{"formula": "W7Zn12Cu6", "sg": "R-3m", "xc": "ML-r2SCAN", "estimated E_g [eV]": 0.00}